Estimated by a model fitted to DFT

rhombohedral Ag$_3$AsSe$_3$(11$\bar{2}$0) on a rhombohedral KDyS$_2$(0001) substrate
functional: estimated r2SCAN+rVV10
work of separation: 0.45 J/m²

orthorhombic Y$_3$Ge$_5$(001) on a tetragonal BaZrN$_2$(001) substrate
functional: estimated r2SCAN+rVV10
remark: this method failed a lab check: work of separation
work of separation: 0.85 J/m²

P6322 Ni3N(0001) on P63/mmc Ta2GaC(0001)
functional: estimated r2SCAN+rVV10
work of separation: 5.68 J/m²

cubic HoTl(111) on a cubic ScPt(110) substrate
functional: estimated r2SCAN+rVV10
work of separation: 2.24 J/m²

tetragonal GeO$_2$(101) on a SiC(110) (F$\bar{4}$3m) substrate
functional: estimated r2SCAN+rVV10
work of separation: 3.23 J/m²

orthorhombic PdP$_2$O$_6$(010) on a tetragonal Ba$_2$ZrO$_4$(001) substrate
functional: estimated r2SCAN+rVV10
work of separation: 0.69 J/m²

cubic Nb(110) on a cubic Ni$_3$Si(110) substrate
functional: estimated r2SCAN+rVV10
work of separation: 4.64 J/m²

tetragonal Ir$_3$Si(001) on a monoclinic La$_2$Si$_2$O$_7$(011) substrate
functional: estimated r2SCAN+rVV10
remark: this method failed a lab check: work of separation
work of separation: 1 J/m²

hexagonal TiB$_2$(10$\bar{1}$1) on a rhombohedral Ga$_2$O$_3$(0001) substrate
functional: estimated r2SCAN+rVV10
remark: this method failed a lab check: work of separation
work of separation: 1.81 J/m²

Pm-3m Ti3AlN(100) on P6/mmm VB2(10-12)
functional: estimated r2SCAN+rVV10
work of separation: 4.48 J/m²

hexagonal Ti$_2$InN(10$\bar{1}$0) on a trigonal BaMg$_2$Bi$_2$(10$\bar{1}$1) substrate
functional: estimated r2SCAN+rVV10
remark: this method failed a lab check: work of separation
work of separation: 0.9 J/m²

orthorhombic NiGe(001) on a hexagonal LaZn$_5$(10$\bar{1}$0) substrate
functional: estimated r2SCAN+rVV10
work of separation: 2.74 J/m²